formula, space group, functional, remark, result
a-FeGeB (atomic ratio Fe:Ge:B = 79:7:14), -, ML-r²SCAN, a learned potential made the glass, formation energy per atom 0.0 eV/atom
YSiBO5, C2/m, ML-HSE06, -, electronic contribution to the dielectric constant 3.1
Co3FeGe2(010) surface, Ibam, ML-RPBE, -, H adsorption energy (RPBE) 0.0 eV
VCa on amorphous ZrO2, -, ML-r²SCAN, a learned potential made the glass; this method failed a lab check, metal gate effective work function 3.5 eV
amorphous Al0.9Pr0.1O1.5 on Ge, -, ML-r2SCAN with hybrid band edges, a learned potential made the glass; this method failed a lab check; 4f levels left out, conduction-edge offset (barrier for electrons) 2.9 eV
WO3 (001) (monoclinic tungsten trioxide type)–Ga (010) interface, -, ML-r2SCAN+rVV10 with HSE06 band edges, -, electron barrier height 0.1 eV
YGe/α-Ga2O3 (0001) metal-semiconductor junction, -, ML-r2SCAN with HSE06 band edges, this method failed a lab check, electron barrier height 0.1 eV
La2Rh2Si(11-1) surface, C2/c, ML-r²SCAN, -, work function Φ 2.7 eV